Approximate values: calculated results with some random noise added.

What does approximate r2SCAN+rVV10 give for the separation work of an InAs(110) (F-43m)/HfO₂(100) (P4₂/nmc) junction? about 0.5 J/m².
In this work, the ideal work of separation (W_sep) for Ga(010)/MoC(10−10) at the approximate r2SCAN+rVV10 level is about 2.58 J/m².
System: P42/mbc SeO2(100) on Pnma SrCaSi(001); functional: approximate r2SCAN+rVV10; separation work: 4.21 J/m².
System: P63/mmc BaAgSb(0001) on P63/mmc BN(0001); functional: approximate r2SCAN+rVV10; separation work: about 0.2 J/m².
Using approximate r2SCAN+rVV10, we find that the separation work for a ZnP₂(001) (P4₃2₁2)/SiO₂(001) (P4₁2₁2) junction is about 1.8 J/m².
Note that the approximate r2SCAN+rVV10 ideal work of separation (W_sep) for Pd(001)/NiSi₂(111) (remark: this method failed its lab check) is 3.8 J/m².
What does approximate r2SCAN+rVV10 give for the separation work of a CdSiAs₂(101) (I-42d)/InGaO₃(11-20) (P6₃/mmc) junction? about 0.7 J/m².
For a Nb₃Te₄(10-10) (P6₃/m)/B(01-12) (R-3m) junction (remark: this method failed a lab check: work of separation), the separation work expected from approximate r2SCAN+rVV10 is about 1.98 J/m².
Entry for a Bi₂Se₃(0001) (R-3m)/GeSb₂Te₄(0001) (R-3m) junction: approximate r2SCAN+rVV10 separation work = about 0.05 J/m².
With approximate r2SCAN+rVV10, the separation work for a CaBr₂(110) (Pnnm)/B(10-11) (R-3m) junction is about 1.3 J/m².
Using approximate r2SCAN+rVV10, we find that the ideal work of separation (W_sep) for Ag(001) on NbB(010) (CrB structure) is 2.63 J/m².
The approximate r2SCAN+rVV10 functional places the separation work for a ScPd₃(100) (Pm-3m)/BaNbO₃(100) (Pm-3m) junction at about 2.62 J/m².
Approximate r2SCAN+rVV10 | a K₂O(111) (Fm-3m)/Ag₅SbS₄(010) (Cmc2₁) junction | separation work | about 0.0 J/m²
Modelling a SiTe₂(01-11) (P-3m1)/Ti₉Se₂(010) (Pbam) junction with approximate r2SCAN+rVV10, one finds that the separation work is 1.6 J/m².
The separation work for C2/m MgV2O6(001) on Fd-3m C(111), according to approximate r2SCAN+rVV10, is 2.25 J/m².
Our approximate r2SCAN+rVV10 estimate of the separation work for P63/mcm Zr5Ge3(0001) on P6/mmm TaB2(0001) is about 4.35 J/m².
Note that the approximate r2SCAN+rVV10 separation work for a Fe(100) (Im-3m)/YNiSb(100) (F-43m) junction (remark: this method failed a lab check: work of separation) is 2.68 J/m².
Note that the approximate r2SCAN+rVV10 separation work for P21/m Ta2Se3(10-1) on Fm-3m PbS(110) (remark: this method failed a lab check: work of separation) is 0.1 J/m².
